# A fitted model's guesses for possibly hypothetical materials (not simulated directly)

ML-DFT-r2SCAN run on La₂Te₂O₉ [P2₁/c] (remark: without LO-TO splitting) finished: ω_max(Γ) = 787 1/cm
ML-r²SCAN+U run on Ba₃B₂Mo₂Pb₂O₁₃ [P2/c] (remark: without LO-TO splitting) finished: ω_max(Γ) = 1292 1/cm
ML-DFT-r2SCAN run on Rb₂CaHgF₆ [P2/m] (remark: without LO-TO splitting) finished: ω_max(Γ) = 465 1/cm
ML-DFT-r2SCAN run on HgAu₂F₈ [P4/mcc] (remark: without LO-TO splitting) finished: ω_max(Γ) = 613 1/cm
ML-DFT-r2SCAN run on potassium ditungstate [C2/c] (remark: without LO-TO splitting) finished: ω_max(Γ) = 984 1/cm
ML-DFT-r2SCAN run on Mg4Te3S [P3m1] (remark: without LO-TO splitting) finished: ω_max(Γ) = 339 1/cm
ML-r²SCAN+rVV10 run on CaGa2Sb2 [R-3m] (remark: without LO-TO splitting) finished: ω_max(Γ) = 246 1/cm
ML-r²SCAN+rVV10 run on Hg₄TeSe₂S [I4̄2m] (remark: without LO-TO splitting) finished: ω_max(Γ) = 237 1/cm
ML-DFT-r2SCAN run on strontium thioaluminate [Cccm] (remark: without LO-TO splitting) finished: ω_max(Γ) = 523 1/cm
ML-DFT-r2SCAN run on Mg3As3Pt5Rh10 [I4/mmm] (remark: without LO-TO splitting) finished: ω_max(Γ) = 287 1/cm
ML-r²SCAN+rVV10 run on Rb₃ErF₆ [Fm3̄m] (remark: without LO-TO splitting) finished: ω_max(Γ) = 498 1/cm
ML-DFT-r2SCAN run on Zr₄PtSi₄ [C2/m] (remark: without LO-TO splitting) finished: ω_max(Γ) = 426 1/cm
ML-r²SCAN+U run on BaY₂NiO₅ [Fmmm] (remark: without LO-TO splitting) finished: ω_max(Γ) = 725 1/cm
ML-DFT-r2SCAN run on NaAlZn₂Se₂O₂ [R32] (remark: without LO-TO splitting) finished: ω_max(Γ) = 829 1/cm
ML-r²SCANh run on CaZrNb₂N₂O₉ [Pm] (remark: without LO-TO splitting) finished: ω_max(Γ) = 1288 1/cm
ML-DFT-r2SCAN run on NaBaY(BO3)2 [R-3] (remark: without LO-TO splitting) finished: ω_max(Γ) = 1263 1/cm
ML-r²SCAN+rVV10 run on La8Ni3P4Au9 [Imm2] (remark: without LO-TO splitting) finished: ω_max(Γ) = 267 1/cm
ML-DFT-r2SCAN run on TaIn₂₁Cu₂Pd₄₀ [P3̄m1] (remark: without LO-TO splitting) finished: ω_max(Γ) = 207 1/cm
ML-DFT-r2SCAN run on CuIn₂Si₂N₅ [Cmc2₁] (remark: without LO-TO splitting) finished: ω_max(Γ) = 952 1/cm
ML-DFT-r2SCAN run on Sr₃Hf₈Nb₂BiIr₂ [R3m] (remark: without LO-TO splitting) finished: ω_max(Γ) = 210 1/cm
ML-DFT-r2SCAN run on scandium iodate [P6₃] (remark: without LO-TO splitting) finished: ω_max(Γ) = 851 1/cm
ML-r²SCAN+rVV10 run on Y₆MgSi₂Se₁₄ [P3] (remark: without LO-TO splitting) finished: ω_max(Γ) = 468 1/cm
ML-DFT-r2SCAN run on Hf₅Zr₁₅O₃₇S [P1] (remark: without LO-TO splitting) finished: ω_max(Γ) = 759 1/cm
ML-DFT-r2SCAN run on MnFeCoSi [F4̄3m] (remark: without LO-TO splitting) finished: ω_max(Γ) = 345 1/cm